Estimates for ideal, clean interfaces

Crystal; Functional; Remark; W_sep [J/m^2]
tetragonal ZrS(001)/cubic AcH2(111) interface; ML-r2SCAN+rVV10; -; 1.05
cubic PrB6(111)/hexagonal WC(10-10) interface; ML-r2SCAN+rVV10; -; 2.94
PbFCl-type LaSF(001)/zinc-blende ZnTe(100) interface; ML-r2SCAN+rVV10; -; 0.33
interface between Na(110) and KMgF3(110); ML-r2SCAN+rVV10; this method failed a lab check: a work of adhesion's change between two substrates; 0.39
cubic ScPt3(111)/fcc Co(100) interface; ML-r2SCAN+rVV10; -; 4.08
cubic PbSe(100)/rhombohedral CaSnF6(11-20) interface; ML-r2SCAN+rVV10; -; 0.43
Im-3m Na(100) on Pnnm OsP2(101); ML-r2SCAN+rVV10; this method failed a lab check: work of separation; 1.39
P63/mmc MoSe2(0001) on Fd-3m ZnAl2O4(100); ML-r2SCAN+rVV10; -; 0.4
fcc Au(111)/orthorhombic Cu3Sn(100) interface; ML-r2SCAN+rVV10; -; 2.46
rhombohedral LiPb(01-12)/orthorhombic Sr2Si(100) interface; ML-r2SCAN+rVV10; this method failed a lab check: work of separation; 0.85
cubic TbNiSb(100)/SiC(100) (F-43m) interface; ML-r2SCAN+rVV10; -; 3.56
D022 NbGa3(101)/hexagonal Ru(10-11) interface; ML-r2SCAN+rVV10; -; 4.58